Machine-learning estimates, not calculations

We ran estimated HSE06 on Ag on B's site next to O on N's site in c-BN and found that its energy lowering upon pairing, Ag_B(0) + O_N(+1) → Ag_B–O_N(+1) is 1.69 eV.

We ran ML-HSE06 on the Y_Ga-Zr_Zn complex in InGaZnO4 (space group P2/m) (an ordered alloy) and found that its binding energy when E_F lies at mid-gap is 0.15 eV.

When the nearest-neighbour pair of Na occupying one Al site and a single Ge atom replacing Al in theta-Al2O3 (space group C2/m) is calculated with ML-HSE06, the reaction energy gain for Ge_Al(+1) + Na_Al(-1) → Ge_Al–Na_Al(0) is 0.73 eV.

When a complex of boron substituting for zinc and carbon substituting for oxygen in wurtzite ZnO is calculated with ML-estimated HSE06, the binding energy with the Fermi level at the valence band's top is 0.36 eV.

When Y on B's site next to interstitial K in zinc-blende BAs is calculated with ML-estimated HSE06, the binding energy, neutral complex from neutral partners is 0.34 eV.

We ran surrogate HSE06 on a complex of B occupying one Cu site and the Be-on-Cu substitution at nearest-neighbour separation in cuprite Cu2O and found that its energy released by the reaction B_Cu(0) + Be_Cu(+1) → B_Cu–Be_Cu(+1) is 0.37 eV.

When Ta occupying one Ti site directly beside the Sc_Ti substitutional defect in rutile TiO2 is calculated with surrogate HSE06 (remark: shallow levels aren't counted), the energy of the +2/+1 transition above the valence band top is 0.27 eV.

We ran ML-predicted HSE06 on interstitial Be as a nearest neighbour of P at a site normally held by Si in 4H-SiC (space group P63mc) and found that its binding energy (positive if they attract) (between neutral defects) is 0.29 eV.

When the nearest-neighbour configuration of Ag at a site normally held by Zn and a single B atom replacing Zn in zinc-blende ZnS (space group F-43m) is calculated with ML-estimated HSE06, the binding energy for E_F pinned at the valence band's top is 0.35 eV.

We ran ML-predicted HSE06 on interstitial Cu next to interstitial Ni in silicon and found that its binding energy (positive if they attract) (Cu_i(0) + Ni_i(0) → Cu_i–Ni_i(0)) is 0.18 eV.

When one Re atom in place of a host Hf atom and Ti at a site normally held by Hf side by side in monoclinic HfO2 (space group P21/c) is calculated with surrogate HSE06, the binding energy (positive if they attract) (Re_Hf(-2) + Ti_Hf(-1) → Re_Hf–Ti_Hf(-3)) is -0.25 eV.

We ran ML-predicted HSE06 on a nearest-neighbor pair of a Sn_Si substitution and sodium replacing a hafnium atom in hafnon, HfSiO4 and found that its complex binding energy for total charge -3 is 0.13 eV.